a-As₄₃S₈Se₄₉ | ML-r2SCAN+rVV10 (remark: a learned potential made the glass) | energy of formation -0.03 eV per atom
Sc2MoC3 in Pbam, neutral Mo vacancy, Mo-rich | ML-r²SCAN | E_f 4.04 eV
a-B₀.₉₅Ge₀.₀₅O₁.₅₂₅ | ML-r2SCAN+rVV10 (remark: a learned potential made the glass) | Young's modulus of elasticity 31.6 GPa
VPbCsSe₄ in P1̄, triclinic | ML-r2SCAN+rVV10 | bulk modulus B_0 16.8 GPa
BiAlO₃(112̄0) (R3c)/Ca₄P₂O(001) (I4/mmm) | ML-r2SCAN+rVV10 with HSE06 band edges | VBO (BiAlO₃ relative to Ca₄P₂O) -2.46 eV
HfGa₃/ZnS(110) stack | ML-r²SCAN | interfacial energy 0.71 J/m^2
ZnCo₂Sc₃ in P4/mmm, tetragonal | ML-r²SCAN | formation energy per atom -0.33 eV per atom
Mn₂MgO₈ in P3̄, trigonal | ML-r2SCAN+U+rVV10 | G 19.5 GPa